According to ML-r2SCAN, the (101) surface of Mg2Si2AsP3 [C2] (from the bulk band edges) has an ionization potential of 5.6 eV.

According to ML-r2SCAN, Cd2NW3(310) surface [#213] has a WF of 4.2 eV.

At the ML-r²SCAN+rVV10 with HSE06 band edges level, phosphorene monolayer on a TaSe2 electrode (remark: this method failed a lab check) shows a φ_Bn of 1.3 eV.

According to ML-r²SCAN+rVV10, melt-quenched amorphous Ge38Si25Te37 (at.%) (remark: a learned potential made the glass) has a ρ of 4.8 g/cm³.